Task: estimate the ML-r²SCAN+rVV10 and HSE06 result for Mn3Te6Y2 [P-31c, no. 163].
Answer: integrated intensity of the strongest infrared absorption band 1233 km/mol

Q: What does ML-r²SCAN+U and HSE06 give for CrMgO12S3Ti [R3c, no. 161]?
A: The integrated intensity of the strongest infrared absorption band is 4159 km/mol.

Task: estimate the ML-PBEsol+U result for Cl6Hg2Mn2O [P1, no. 1].
Answer: integrated intensity of the strongest infrared absorption band 488 km/mol

Task: estimate the ML-r²SCAN+U and HSE06 result for FeNO4 [P2/m].
Answer: integrated intensity of the strongest infrared absorption band 1748 km/mol

Task: estimate the ML-r²SCAN+U and HSE06 result for SrMnWO6 [P312].
Answer: integrated intensity of the strongest infrared absorption band 4031 km/mol

Q: What does ML-r²SCAN+rVV10 and r²SCAN give for AlBr4Mn [P-1, no. 2]?
A: The integrated intensity of the strongest infrared absorption band is 242 km/mol.

Q: What does ML-r2SCAN give for BiSc(BO3)2 [R-3]?
A: The integrated intensity of the strongest infrared absorption band is 5971 km/mol.

Task: estimate the ML-r²SCAN+rVV10 and r²SCAN result for CsGeSe4Sm [P2_1, no. 4].
Answer: integrated intensity of the strongest infrared absorption band 190 km/mol

Task: estimate the ML-r2SCAN result for CaF8Na2Zr [I-4, no. 82].
Answer: integrated intensity of the strongest infrared absorption band 976 km/mol

Q: What does ML-r²SCAN and HSE06 give for BiLa3NiS7 [P6_3, no. 173]?
A: The integrated intensity of the strongest infrared absorption band is 1474 km/mol.

Task: estimate the ML-r2SCAN result for NaAu [Fm-3m].
Answer: integrated intensity of the strongest infrared absorption band 153 km/mol

Task: estimate the ML-r²SCAN+rVV10 and r²SCAN result for GeF4 [I4/mmm].
Answer: integrated intensity of the strongest infrared absorption band 559 km/mol